Estimates for ideal, clean interfaces

According to surrogate r2SCAN+rVV10, PtIn2(111) on top of hexagonal La(0001) has a work of separation of 2.15 J/m². According to surrogate r2SCAN+rVV10, ZrH2(101) on top of Mo2N(001) has a work of separation of 3.04 J/m². At the surrogate r2SCAN+rVV10 level, NbIr3(100) on top of GaAs(100) (remark: this method failed a lab check: work of separation) shows a work of separation of 3.84 J/m². According to surrogate r2SCAN+rVV10, Hf2Si(211) on top of NaInSe2(01-12) (remark: this method failed a lab check: work of separation) has a work of separation of 1.8 J/m². At the surrogate r2SCAN+rVV10 level, ThGe(100) on top of ZrMo2(110) shows a work of separation of 2.98 J/m². At the surrogate r2SCAN+rVV10 level, LaMg3(100) on top of cubic GeTe(100) (remark: this method failed a lab check: work of separation) shows a work of separation of 1.76 J/m². At the surrogate r2SCAN+rVV10 level, Cu2GeTe3(101) on top of CuAu(101) shows a work of separation of 1.42 J/m². According to surrogate r2SCAN+rVV10, Fm-3m Yb(110) on I-42m Ag2BaGeS4(110) (remark: this method failed a lab check: work of separation) has a work of separation of 2.17 J/m². According to surrogate r2SCAN+rVV10, Cr(100) on top of Bi4Te3(10-11) (remark: this method failed a lab check: work of separation) has a work of separation of 1.64 J/m². At the surrogate r2SCAN+rVV10 level, cubic CdSe(110) on top of Cu2ZnSiTe4(110) shows a work of separation of 0.65 J/m². At the surrogate r2SCAN+rVV10 level, TiSe2(0001) on top of Ag3Sn(100) shows a work of separation of 0.73 J/m². According to surrogate r2SCAN+rVV10, P4/nmm ZrSiSe(001) on Fd-3m MgCu2(100) has a work of separation of 1.2 J/m². According to surrogate r2SCAN+rVV10, Zr3Al3C5(0001) on top of V2AlC(10-10) has a work of separation of 1.84 J/m². At the surrogate r2SCAN+rVV10 level, P-6m2 MoP(0001) on Ccce AuSn4(010) shows a work of separation of 3.37 J/m². According to surrogate r2SCAN+rVV10, Fm-3m Cu(111) on Fm-3m Mg2Ge(110) (remark: this method failed a lab check: work of separation) has a work of separation of 2.17 J/m². According to surrogate r2SCAN+rVV10, PaN(100) on top of YPt3(110) has a work of separation of 4.46 J/m².